Approximate values from a learned model for materials that may not exist:

We ran an ML model of a learned potential on Si₀.₇₅Sr₀.₂₅O₁.₅₂₄N₀.₁₅₁ glass and found that its dens. is 2.93 g cm⁻³.

When amorphous Ti56Mg44 oxynitride with 30% N is calculated with an ML model of a learned potential, the dens. is 3.96 g cm⁻³.

We ran an ML model of a learned potential on amorphous Sb9As3Se88 and found that its dens. is 4.37 g cm⁻³.

When Ge₃₄As₃₂Sb₂₂Se₁₂ glass (at.%) is calculated with an ML model of a learned potential, the dens. is 5.17 g cm⁻³.

When Al₀.₇₁Si₀.₂₉O₀.₉₄₆N₀.₄₆₆ glass is calculated with an ML model of a learned potential, the dens. is 2.89 g cm⁻³.

We ran an ML model of a learned potential on Ga₂₂As₁₂Se₄₄S₂₂ glass (at.%) and found that its dens. is 4.04 g cm⁻³.

We ran an ML model of a learned potential on Hf₂₇Sb₁₃S₆₀ glass (at.%) and found that its dens. is 4.89 g cm⁻³.

When Si₀.₇₂Sc₀.₂₈O₁.₄₂₃N₀.₂₉₁ glass is calculated with an ML model of a learned potential, the dens. is 2.74 g cm⁻³.